In place of calculations or measurements, all entries below give a machine-learned model's estimate of what the named method would yield. Some random noise has been added.

The interfacial work of separation (both surfaces relaxed, impurity retained by the one that binds it more strongly) that ML-predicted r2SCAN assigns to the Nb(110)/rock salt-type TiN(110) interface after the addition of 4.5 atoms/nm² of Cl (remark: not checked against measurements) is 0.9 J/m2.
For an interface holding Cl at an areal density of 3.2 nm^-2 between Zn(0001) and β-NaFeO2-type LiGaO2(100) (remark: not checked against measurements), the ML-predicted r2SCAN relaxed adhesion energy (work per area to split the interface, minimized over which surface keeps the impurity) is about 1.06 J/m².
Estimated relaxed work of separation (cost per unit area of detaching the film, with the impurity on the more favourable face) for Rh(111)/rock salt-type LiF(001) with B at an areal density of 5.8 nm^-2 between film and substrate (remark: not checked against measurements) (ML-predicted r2SCAN): 0.35 J/m2.
For the film-substrate work of separation (including relaxation, with the impurity remaining on the surface where it is more stable) of the W(110)/NbN(110) (rock salt structure) stack with a sheet density of 9.7e14 B atoms per cm² between the layers (remark: not checked against measurements), ML-predicted r2SCAN yields about 4.07 J/m².
For a system consisting of a film of Ag(111) on Ti2N(101) (anti-rutile structure) with 9.7 N atoms per square nanometre at the interface (remark: this method has passed no lab check, and failed one on pairs that react), the ML-predicted r2SCAN+rVV10 impurity-modified work of separation is about 1.5 J/m².
With exchange and correlation described by ML-predicted r2SCAN+rVV10, the relaxed adhesion energy (work per area to split the interface, minimized over which surface keeps the impurity) for RuSi(110) (caesium chloride structure) coated with Pb(001), with C at a coverage of 2/3 ML at the boundary (remark: this method has passed no lab check, and failed one on pairs that react) is 1.4 J/m².
This section concerns the Ru(0001)/C-ended WC(0001) (tungsten carbide structure) boundary decorated with 2.7e14 Mg atoms per square centimetre (remark: not checked against measurements), whose relaxed separation energy per unit area in ML-predicted r2SCAN is about 3.3 J/m2.
For the TiAl(101)/orthorhombic perovskite-type CaZrO3(001) boundary decorated with a sheet density of 4.3e14 Cl atoms per cm² (remark: not checked against measurements), the ML-predicted r2SCAN relaxed work of separation is about 0.01 J/m2.
The relaxed work of separation (impurity left on the energetically preferred surface) for the Ba(110)-on-β-NaFeO2-type MgSiN2(100) interface carrying 8.3 atoms of H per square nanometre (remark: not checked against measurements), according to ML-predicted r2SCAN, is 1.4 J/m².
